Predictions of a model fitted to DFT for possibly hypothetical materials:

AgZn₂GaS₄ (I4̄2m, tetragonal), neutral point defect v_Ag, silver chemical potential at its upper limit by ML-DFT-r2SCAN → E_f 1.30 eV